Estimated by a model fitted to DFT

{"compound": "baddeleyite-type hafnia", "system": "complex formed by hafnium-site niobium and hafnium-site tantalum (Nb_Hf–Ta_Hf)", "method": "ML-estimated DFT-HSE06", "Eb (> 0 is attractive) for (Nb_Hf–Ta_Hf)²⁻ from Nb_Hf⁻ + Ta_Hf⁻ [eV]": -0.07}
{"compound": "4H-silicon carbide", "system": "complex formed by silicon-site gallium and carbon-site scandium (Ga_Si–Sc_C)", "method": "ML-predicted DFT-HSE06", "Eb (> 0 is attractive) for (Ga_Si–Sc_C)²⁺ from Ga_Si⁰ + Sc_C²⁺ [eV]": 1.54}
{"compound": "beta-gallium(III) oxide", "space_group": "C2/m, #12", "system": "complex formed by oxygen-site nitrogen and gallium-site phosphorus (N_O–P_Ga)", "method": "surrogate DFT-HSE06", "Eb (> 0 is attractive) for (N_O–P_Ga)²⁺ from N_O⁰ + P_Ga²⁺ [eV]": 0.16}